compound  theory  remark  hole barrier from the first layer into the second [eV]
In0.1875Ga0.8125As0.6875Sb0.3125/In0.25Ga0.75As0.0625P0.9375 interface, strained to InAs (110)  ML-HSE06 + spin-orbit coupling  this method failed a lab check  0.34
SiGe (68.75% Ge)/SiGe (59.375% Ge) interface, strained to Si0.59375Ge0.40625 (001)  ML-HSE06 + spin-orbit coupling  this method failed a lab check  0.10